Calculated results with some random noise added

At the approximate HSE06 level, the nearest-neighbour configuration of Sr occupying one Hf site and the La_Hf substitutional defect in HfZrO4 (space group Pc) (an ordered alloy) (remark: the host may rearrange around La_Hf–Sr_Hf(-1)) shows a fixed-charge binding energy (q = -1) of 0.27 eV.

At the approximate HSE06 level, substitutional N on the O site with the In-on-Hf substitution as its nearest neighbour in monoclinic HfO2 shows a binding energy evaluated at the conduction band's bottom of -0.28 eV.

According to approximate r2SCAN, B_Si with a neighbouring V_Si in the 0 charge state in SiC (space group P63mc) (4H, unpaired electrons: 1) has a migration barrier (within the (0 0 1) plane) of 6.05 eV.

At the approximate HSE06 level, an In atom occupying a Ga site next to a N_i interstitial in wurtzite GaN shows a binding energy (positive if they attract) (Fermi level at mid-gap) of -0.32 eV.